Machine-learning estimates, not calculations

| compound | theory | remark | work of separation [J/m²] |
|---|---|---|---|
| Ti2O(01-11) (P-3m1) grown on LaMg(111) (Pm-3m) | ML-predicted r2SCAN+rVV10 | - | 1.84 |
| Cr(100) (Im-3m) grown on InSb(100) (F-43m) | ML-predicted r2SCAN+rVV10 | this method failed a lab check: work of separation | 1.99 |
| HfN(100) (Fm-3m) grown on WP2(010) (Cmc2_1) | ML-predicted r2SCAN+rVV10 | - | 2.06 |
| F-43m BAs(110) on I41/a BaAu2O4(112) | ML-predicted r2SCAN+rVV10 | - | 3.01 |